A fitted model's guesses for real and hypothetical materials

ML-r2SCAN gives crystalline MoTa in contact with a-ZrO2, with 4.5 interfacial O atoms per nm² (remark: a learned potential made the glass; this method failed a lab check) a WF_eff of 3.98 eV.
ML-r2SCAN predicts that Al3Au in contact with a-ZrO2 (remark: a learned potential made the glass; this method failed a lab check) has a WF_eff of 3.62 eV.
ML-r2SCAN gives Ba3Zn in contact with a-HfO2 (remark: a learned potential made the glass; this method failed a lab check) a WF_eff of 3.24 eV.
ML-r2SCAN predicts that largely disordered PdTi in contact with a-Al2O3, with 2 interfacial O atoms per nm² (remark: a learned potential made the glass; this method failed a lab check) has a WF_eff of 3.98 eV.